# Approximate values from a learned model for materials that may not exist (not first-principles results)

ML-r²SCAN+U gives HfPdSO6 [P-31c] an estimated bandgap of 1.84 eV.
ML-r²SCAN gives V4SeB2As [No. 187] an estimated bandgap of 0.00 eV.